Estimated by a model fitted to DFT

bixbyite In2O3 in Ia-3, C on In's site next to Mo on In's site by ML-predicted HSE06 (remark: shallow levels aren't counted) -> (2+/+) double donor level above the valence band 2.42 eV
Si, N_{i}-Ni_{i} complex by ML-estimated HSE06 (remark: shallow levels aren't counted) -> (+/0) donor level above the valence band 0.5 eV
fluorite CaF2, P_{F}-N_{i} complex by ML-HSE06 (remark: shallow levels aren't counted) -> (7+/5+) transition level above the valence band 0.74 eV
ordered Hf0.5Zr0.5O2 in Pc, Fe_{Hf}-v_{Hf} complex, ordered alloy by ML-HSE06 (remark: shallow levels aren't counted) -> (−/2−) double acceptor level above the valence band 1.7 eV
baddeleyite (ZrO2), Li_{i}-Li_{i} complex by ML-predicted HSE06 (remark: shallow levels aren't counted) -> (2+/0) transition level above the valence band 4.78 eV
3C-SiC in F-43m, Br on Si's site next to Pd on Si's site by ML-predicted HSE06 (remark: shallow levels aren't counted) -> (0/−) acceptor level above the valence band 1.82 eV
monoclinic HfO2 in P21/c, Be on Hf's site next to Zr on Hf's site by surrogate HSE06 (remark: shallow levels aren't counted) -> (2+/+) double donor level above the valence band 0.17 eV
GaN, Ag_{Ga}-Fe_{Ga} complex by ML-predicted HSE06 (remark: shallow levels aren't counted) -> (+/0) donor level above the valence band 0.2 eV
rutile GeO2 in P42/mnm, C_{O}-Ga_{Ge} complex by ML-estimated HSE06 (remark: shallow levels aren't counted) -> (3+/+) transition level above the valence band 1.91 eV
c-BN, C_{i}-Li_{i} complex by estimated HSE06 (remark: shallow levels aren't counted) -> (2+/+) double donor level above the valence band 1.14 eV
theta-Al2O3 in C2/m, C_{Al}-Zr_{Al} complex by estimated HSE06 (remark: shallow levels aren't counted) -> (2−/3−) triple acceptor level above the valence band 6.24 eV
α-quartz SiO2 in P3221, As on Si's site next to O on Si's site by ML-predicted HSE06 (remark: shallow levels aren't counted) -> (0/−) acceptor level above the valence band 3.87 eV